Machine-learning estimates, not calculations

crystal & theory & remark & separation work [J m-2] \\
\hline
YGe3(010) (Cmcm) on a RbHgF3(100) (Pm-3m) substrate & estimated r2SCAN+rVV10 & this method failed a lab check: work of separation & 4.62 \\
ScRh3(110) (Pm-3m) on a Bi(01-12) (R-3m) substrate & estimated r2SCAN+rVV10 & - & 2.81 \\